Estimates from a network trained on simulations for possibly hypothetical materials

With ML-r2SCAN, we obtain for Sn (I4<sub>1</sub>/amd) a direction-averaged coefficient of linear thermal expansion (CLTE) at 300 K of 21.0 10⁻⁶/K.

With ML-HSE06, we obtain for Ba(N<sub>3</sub>)H (P6<sub>3</sub>/mmc) (remark: without LO-TO splitting) a top zone-centre optical mode of 3563 cm^-1.

With ML-r2SCAN, we obtain for a (11-1) slab of La<sub>2</sub>Pt<sub>2</sub>Al (C2/c) a work function φ of 2.84 eV.

Calculations on CaFe<sub>2</sub>O<sub>3</sub> (Pmmn) with ML-DD-r²SCANH yield a predicted bandgap energy of 2.45 eV.

Calculations on EuMgPd2Ge4 (Amm2) with ML-r2SCAN yield an unscreened plasma frequency of 4.03 eV.

Calculations on a missing In atom in Cu<sub>2</sub>In<sub>2</sub>TiS<sub>4</sub> (P4<sub>2</sub>/mcm) (in the growth regime where the defect forms most readily) with ML-r²SCAN with HSE06 band edges (remark: further charges may be stable) yield a midgap formation energy of -0.06 eV.

With ML-r²SCAN+rVV10 with HSE06 band edges, we obtain for P6/mmm YSi2(10-10) on Cmcm YBO3(100) (remark: this method failed a lab check) an n-type Schottky barrier of 2.87 eV.

Calculations on ZrTi<sub>2</sub>Rh (P-4m2) with ML-r2SCAN yield an unscreened plasma frequency of 3.22 eV.

With ML-HSE06, we obtain for a-S<sub>0.57</sub>Ge<sub>0.26</sub>Te<sub>0.17</sub> (remark: a learned potential made the glass) a predicted E<sub>g</sub> (without band tails) of 2.38 eV.

With ML-HSE06+SOC, we obtain for the junction between InAs and GaAs on a (001) GaAs substrate (remark: this method failed a lab check) a band offset VBM(InAs) − VBM(GaAs) of 0.36 eV.

Calculations on a-Ti<sub>0.69</sub>Al<sub>0.22</sub>P<sub>0.09</sub>O<sub>x</sub> with ML-r²SCAN+rVV10 (remark: a learned potential made the glass) yield a modulus of elasticity of 117 GPa.

Calculations on the junction between Al<sub>0.75</sub>Ga<sub>0.25</sub>P and In<sub>0.6875</sub>Al<sub>0.3125</sub>As<sub>0.125</sub>P<sub>0.875</sub> on a (001) InP substrate with ML-HSE06+SOC (remark: this method failed a lab check) yield a band offset CBM(In<sub>0.6875</sub>Al<sub>0.3125</sub>As<sub>0.125</sub>P<sub>0.875</sub>) − CBM(Al<sub>0.75</sub>Ga<sub>0.25</sub>P) of 0.32 eV.